These calculated values have been blurred a little, so none is exact

Task: estimate the approximate hybrid DFT (HSE06) result for the (C_O–Cu_i) defect complex in monoclinic hafnia (remark: a level of C_O–Cu_i may be missing).
Answer: pairing energy for neutral defects (positive if bound) 3.96 eV

Task: estimate the approximate hybrid DFT (HSE06) result for a C_O center in beta-gallium(III) oxide [#12].
Answer: (-2/-1) CTL above the VBM 4.29 eV

Q: What does approximate DFT (r2SCAN) give for V_Al-mediated Ca_Al diffusion in aluminum nitride (AlN) [#186] (wurtzite, -4 charge state) (remark: The guest and the vacancy have formal charges of one sign, so they may repel, and be kept together only by the definition)?
A: The E_mig within the (0 0 1) plane is 2.88 eV.

Q: What does approximate DFT (r2SCAN) give for Mn interstitial migration in titania (TiO2) [#141] (anatase, +3 charge state, unpaired electrons: 4)?
A: The energy barrier for three-dimensional migration is 0.51 eV.

Q: What does approximate hybrid DFT (HSE06) give for B on C's site next to S on C's site in C [Fd-3m]?
A: The (0/+1) CTL above the VBM is 4.12 eV.

Q: What does approximate DFT (r2SCAN) give for Sb interstitial migration in ordered In0.5Ga0.5As [#115] (ordered zinc-blende, +1 charge state) (remark: The search reached its limit of time before it had tried every likely hop, so a lower path is likelier than usual)?
A: The migration barrier Em in the [1 0 0] direction is 0.89 eV.

Q: What does approximate hybrid DFT (HSE06) give for Be on Ga's site next to interstitial H in zinc-blende GaAs [F-43m]?
A: The pairing energy for Be_Ga′ + H_i^{•} ⇌ (Be_Ga-H_i)^{×} (positive if bound) is 0.33 eV.

Task: estimate the approximate hybrid DFT (HSE06) result for a complex of P on the Si site and vanadium on the Si site in 4H-silicon carbide.
Answer: pairing energy for neutral defects (positive if bound) 1.9 eV

Task: estimate the approximate hybrid DFT (HSE06) result for the (Ga_Mg–Sc_Mg) defect complex in periclase (magnesia).
Answer: pairing energy for Ga_Mg′ + Sc_Mg^{×} ⇌ (Ga_Mg-Sc_Mg)′ (positive if bound) 0.78 eV

Task: estimate the approximate hybrid DFT (HSE06) result for the (V_Si–O_i) defect complex in β-silicon nitride (remark: the host may rearrange around v_Si–O_i(-5); v_Si–O_i(-5) may not be converged; v_Si–O_i can rearrange into a lower defect; v_Si can rearrange into a lower defect; the host may rearrange around O_i(-2)).
Answer: pairing energy for V_Si′′′ + O_i′′ ⇌ (V_Si-O_i)′′′′′ (positive if bound) -0.58 eV

Task: estimate the approximate hybrid DFT (HSE06) result for Al on In's site next to Mo on In's site in bixbyite In2O3 [Ia-3].
Answer: pairing energy for EF at midgap (positive if bound) 0.31 eV

Task: estimate the approximate hybrid DFT (HSE06) result for O on P's site next to S on P's site in zinc-blende GaP [F-43m] (remark: the host may rearrange around O_P–S_P(0)).
Answer: (0/+2) CTL below the CBM 1.06 eV

Task: estimate the approximate hybrid DFT (HSE06) result for the (As_N–Be_i) defect complex in hexagonal gallium(III) nitride.
Answer: pairing energy for As_N^{×} + Be_i^{••} ⇌ (As_N-Be_i)^{••} (positive if bound) -0.27 eV

Q: What does approximate DFT (r2SCAN) give for Hf interstitial migration in ordered Si0.5Ge0.5 [#216] (ordered zinc-blende, neutral, unpaired electrons: 2) (remark: If the spin changes on the way, to 0 unpaired electrons, the barrier in HSE06 could be as low as 1.75 eV)?
A: The energy barrier for three-dimensional migration is 1.69 eV.

Task: estimate the approximate hybrid DFT (HSE06) result for the (N_O–Nb_Zr) defect complex in monoclinic zirconium dioxide [#14].
Answer: pairing energy for neutral defects (positive if bound) 2.77 eV

Task: estimate the approximate hybrid DFT (HSE06) result for a Si_Hf center in ordered Hf0.5Zr0.5O2 [#7] (atomically ordered alloy).
Answer: (0/+1) CTL above the VBM 1.19 eV

Task: estimate the approximate DFT (r2SCAN) result for V_O-mediated C_O diffusion in stannic oxide (SnO2) [#136] (rutile, neutral, unpaired electrons: 2) (remark: At the lowest form or the saddle a carrier is only weakly bound, and spreads over much of the supercell).
Answer: migration barrier Em in the [0 0 1] direction 2.23 eV

Task: estimate the approximate hybrid DFT (HSE06) result for a C_O center in α-quartz silicon dioxide.
Answer: (-1/0) CTL above the VBM 5.36 eV

Task: estimate the approximate hybrid DFT (HSE06) result for the (C_N–O_N) defect complex in boron nitride (BN) [#216].
Answer: (0/+1) CTL above the VBM 0.02 eV

Q: What does approximate hybrid DFT (HSE06) give for Hf on Ge's site next to N on O's site in α-quartz GeO2 [P3121]?
A: The (0/+1) CTL below the CBM is 3.38 eV.

Q: What does approximate hybrid DFT (HSE06) give for the (Na_Cd–H_i) defect complex in zinc-blende cadmium telluride [#216]?
A: The pairing energy for neutral defects (positive if bound) is 1.85 eV.

Q: What does approximate hybrid DFT (HSE06) give for the (Mg_Cu–Zn_Cu) defect complex in cuprite copper(I) oxide?
A: The pairing energy for Mg_Cu^{•} + Zn_Cu^{•} ⇌ (Mg_Cu-Zn_Cu)^{••} (positive if bound) is -0.13 eV.

Q: What does approximate DFT (r2SCAN) give for vacancy-mediated vanadium diffusion on the Mo sublattice in molybdenum (Mo) [#229] (bcc)?
A: The energy barrier for three-dimensional migration is 1.73 eV.

Q: What does approximate hybrid DFT (HSE06) give for the (Zr_Al–Zr_Al) defect complex in alpha-aluminum oxide?
A: The (+1/+2) CTL above the VBM is 5.13 eV.

Task: estimate the approximate hybrid DFT (HSE06) result for Zn vacancy in wurtzite ZnO [P63mc].
Answer: (0/+1) CTL above the VBM 0.23 eV

Task: estimate the approximate hybrid DFT (HSE06) result for the (Sb_Si–Si_i) defect complex in diamond cubic silicon [#227] (remark: the host may rearrange around Sb_Si–Si_i(-1)).
Answer: pairing energy for Sb_Si^{•} + Si_i′ + e⁻ ⇌ (Sb_Si-Si_i)′ (positive if bound) 0.64 eV

Q: What does approximate hybrid DFT (HSE06) give for the (As_Ge–O_i) defect complex in α-germanium?
A: The pairing energy for neutral defects (positive if bound) is 0.33 eV.

Task: estimate the approximate hybrid DFT (HSE06) result for a vacancy of S next to a vacancy of W in 2H-WS2 [P63/mmc].
Answer: pairing energy for V_S^{×} + V_W^{×} ⇌ (V_S-V_W)^{×} (positive if bound) 2.44 eV

Task: estimate the approximate DFT (r2SCAN) result for Sn interstitial migration in hafnium orthosilicate (HfSiO4) [#141] (zircon-type, neutral) (remark: The lowest form's or the saddle's largest moves, in the smaller cell and then in HSE06, add up to over 0.8 Å, so HSE06's value is less sure).
Answer: migration barrier Em in the [0 0 1] direction 0.08 eV

Task: estimate the approximate hybrid DFT (HSE06) result for the (N_O–V_O) defect complex in tetragonal stannous oxide.
Answer: pairing energy for EF at the VBM (positive if bound) 0.49 eV

Q: What does approximate hybrid DFT (HSE06) give for the (La_Sr–Nb_Ti) defect complex in tetragonal STO (remark: sensitive to the host's soft mode; the perfect host can distort, which the reference lacks)?
A: The pairing energy for EF at midgap (positive if bound) is -0.06 eV.

Task: estimate the approximate DFT (r2SCAN) result for V_Se-mediated N_Se diffusion in zinc(II) selenide (ZnSe) [#216] (zinc-blende, -1 charge state).
Answer: energy barrier for three-dimensional migration 2.49 eV